| formula | space group | theory | remark | predicted E_gap [eV] |
|---|---|---|---|---|
| Ni2CrCl4 | C2/m | ML-hybrid DFT (HSE06) | - | 2.2 |
| Cr17Mo3AsO36 | P1 | ML-hybrid DFT (HSE06) | - | 1.7 |
| CaHI | P4/nmm | ML-hybrid DFT (HSE06) | - | 4.2 |
| Fr2CsGdF6 | Fm-3m | ML-hybrid DFT (HSE06) | - | 7.5 |
| BaTaAs3 | Cmcm | ML-hybrid DFT (HSE06) | - | 0.0 |
| Sr4La8W5 | P213 | ML-hybrid DFT (HSE06) | - | 0.0 |
| BiGaTe | Pnma | ML-G0W0 with spin-orbit coupling | - | 0.9 |
| NdSm2AsP2O12 | P-1 | ML-hybrid DFT (HSE06) | 4f levels left out | 6.4 |
| Be2In3NiTe8 | C2/m | ML-hybrid DFT (HSE06) | - | 0.0 |
| Zn3In2S6 | Cm | ML-hybrid DFT (HSE06) | - | 2.2 |
| Li3WN3 | R32 | ML-hybrid DFT (HSE06) | - | 3.4 |
| Mg2AsBr | I-42d | ML-hybrid DFT (HSE06) | - | 2.6 |